Surrogate-model predictions (not calculations).

Formula	Space group	System	Method	Remark	Result
Nb2O5	P21/m	-	ML-r2SCAN+rVV10	-	total (electronic + ionic) dielectric constant 25.5
C11H12N4Se2	P1	-	ML-r2SCAN+rVV10	-	average electron effective mass 4.4 m₀
Mg3Au2Ge4	C2/m	-	ML-r²SCAN	-	bulk modulus B_0 72 GPa
Ca2PdO4	Pbam	F at the O position	ML-HSE	further charges may be stable	(+1/0) level relative to the valence band maximum 1.25 eV
amorphous Ni47Pd21P7N25	-	-	ML-r²SCAN	a learned potential made the glass	formation energy 0.07 eV atom⁻¹
Pm-3m YPd3(111) on I-42d AgAlTe2(101)	-	-	ML-r2SCAN+rVV10 with HSE06 band edges	this method failed a lab check	Schottky barrier Φ_n 1.09 eV
CoAl/Ge (001) interface	-	-	ML-r2SCAN with HSE06 band edges	this method failed a lab check	Schottky barrier Φ_n 0.53 eV
Ba2MgB2S6	C2/m	-	ML-r2SCAN+rVV10	without LO-TO splitting	highest optical phonon frequency at Γ 832 cm⁻¹
ordered U3GeSe1.5S0.5	C2/m	-	ML-r²SCAN	-	estimated energy band gap 0.00 eV
Pd	Fm-3m	O at infinite dilution	ML-r²SCAN	-	solution enthalpy referenced to the pure solute element 0.49 eV
junction between InP and ZnxCd1−xTe (x = 0.9375) on a (001) InP substrate	-	-	ML-HSE06 + SOC	this method failed a lab check	conduction band offset of the second layer with respect to the first layer 1.06 eV
monolayer MoSi2N4 supported on PdTe2	-	-	ML-r2SCAN+rVV10 with HSE06 band edges	this method failed a lab check	Schottky barrier Φ_n 1.09 eV
Sr3WO6	R-3	interstitial H	ML-HSE	further charges may be stable	acceptor ionization energy (0/-1) 4.21 eV
Ni3Mo4O15	P-1	-	ML-r2SCAN+rVV10	-	estimated energy band gap 1.90 eV
Co2NbMoS6	P6_3/mmc	-	ML-r2SCAN+rVV10	-	estimated energy band gap 0.00 eV
C7H6P4	P2_1/c	-	ML-HSE	-	estimated energy band gap 3.57 eV